ML-r2SCAN+rVV10 with HSE06 band edges gives Sr2NI(10-14) (R-3m) with a Bi2Se3O10(100) (C2/c) overlayer a valence-band offset (Bi2Se3O10 minus Sr2NI) of -2.8 eV.
ML-r2SCAN+rVV10 with HSE06 band edges predicts that K2PtS2(011) (Immm) with a FeSe2(101) (Pnnm) overlayer has a valence-band offset (FeSe2 minus K2PtS2) of -0.2 eV.
ML-r2SCAN+rVV10 with HSE06 band edges predicts that Tm2O2S(01-11) (P-3m1) with a 4H SiC(11-20) overlayer (remark: 4f levels left out) has a valence-band offset (SiC minus Tm2O2S) of 1.3 eV.
ML-r2SCAN+rVV10 with HSE06 band edges gives Ba3SiO5(110) (I4/mcm) with a TaON(100) (P21/c) overlayer a valence-band offset (TaON minus Ba3SiO5) of 0.1 eV.
ML-r2SCAN+rVV10 with HSE06 band edges predicts that Fm-3m LiI(111) on P63/mmc Li3P(10-10), fit 4 has a valence-band offset (LiI minus Li3P) of -2.1 eV.
ML-r2SCAN+rVV10 with HSE06 band edges gives La2GeI2(0001) (R-3m) with an InGaSb2(112) (P-4m2) [zincblende (110)] overlayer a valence-band offset (InGaSb2 minus La2GeI2) of 0.6 eV.
ML-r2SCAN+rVV10 with HSE06 band edges gives GaGeTe(0001) (R-3m) with a SrS2(112) (I4/mcm) overlayer a valence-band offset (SrS2 minus GaGeTe) of 0.3 eV.
ML-r2SCAN+rVV10 with HSE06 band edges predicts that MgTe(10-10) (P63mc) with a Zn2SnO4(001) (Imma) [spinel (100)] overlayer has a valence-band offset (Zn2SnO4 minus MgTe) of -1.9 eV.
ML-r2SCAN+rVV10 with HSE06 band edges predicts that PtO2(100) (Pnnm) with a CaCO3(10-11) (R-3c) overlayer, lattice match 2 has a valence-band offset (CaCO3 minus PtO2) of -0.7 eV.
ML-r2SCAN+rVV10 with HSE06 band edges gives Cu2O(110) (Pn-3m) with a K2Te(111) (Fm-3m) overlayer, lattice match 2 a valence-band offset (K2Te minus Cu2O) of -0.7 eV.
ML-r2SCAN+rVV10 with HSE06 band edges gives Fm-3m SrS(100) on Fm-3m Rb2Se(110) a valence-band offset (SrS minus Rb2Se) of -0.5 eV.
ML-r2SCAN+rVV10 with HSE06 band edges gives Fd-3m ZnCr2O4(111) on Cmcm SnSe(010) a valence-band offset (ZnCr2O4 minus SnSe) of -2.1 eV.
ML-r2SCAN+rVV10 with HSE06 band edges predicts that TaON(100) (P21/c) with an IrF3(10-11) (R-3c) overlayer has a valence-band offset (IrF3 minus TaON) of 0.9 eV.
ML-r2SCAN+rVV10 with HSE06 band edges predicts that RbF(100) (Fm-3m) with a CoF2(100) (P42/mnm) overlayer has a valence-band offset (CoF2 minus RbF) of 0.3 eV.
ML-r2SCAN+rVV10 with HSE06 band edges gives Sr2NI(0001) (R-3m) with a CdSe(110) (F-43m) overlayer a valence-band offset (CdSe minus Sr2NI) of 0.0 eV.
ML-r2SCAN+rVV10 with HSE06 band edges predicts that ZrO2(001) (P42/nmc) with a Ba4Sb2O(101) (I4/mmm) overlayer has a valence-band offset (Ba4Sb2O minus ZrO2) of 4.6 eV.
ML-r2SCAN+rVV10 with HSE06 band edges gives MnTiO3(10-14) (R-3) with a TeO2(101) (P41212) overlayer a valence-band offset (TeO2 minus MnTiO3) of -1.1 eV.
ML-r2SCAN+rVV10 with HSE06 band edges predicts that CuBS2(103) (I-42d) with a MnTe(10-12) (P63/mmc) overlayer, lattice match 2 has a valence-band offset (MnTe minus CuBS2) of 1.0 eV.
ML-r2SCAN+rVV10 with HSE06 band edges predicts that RuS2(100) (Pa-3) with a Mg2Sn(111) (Fm-3m) overlayer has a valence-band offset (Mg2Sn minus RuS2) of 1.6 eV.
ML-r2SCAN+rVV10 with HSE06 band edges gives P-3m1 La2O2S(0001) on Pa-3 RuTe2(111) a valence-band offset (La2O2S minus RuTe2) of -0.5 eV.
ML-r2SCAN+rVV10 with HSE06 band edges predicts that Y2O3(110) (Ia-3) with a MgGeAs2(001) (I-42d) overlayer has a valence-band offset (MgGeAs2 minus Y2O3) of 3.1 eV.
ML-r2SCAN+rVV10 with HSE06 band edges gives Rb2PtCl6(111) (Fm-3m) with a CdS(0001)A (P63mc) overlayer a valence-band offset (CdS minus Rb2PtCl6) of 1.7 eV.
ML-r2SCAN+rVV10 with HSE06 band edges predicts that ZnGa2O4(100) (Fd-3m) with a Mg4Nb2O9(0001) (P-3c1) overlayer has a valence-band offset (Mg4Nb2O9 minus ZnGa2O4) of 0.6 eV.
ML-r2SCAN+rVV10 with HSE06 band edges gives Ge(100) (Fd-3m) with a ZnS(110) (F-43m) overlayer, lattice match 3 a valence-band offset (ZnS minus Ge) of -2.0 eV.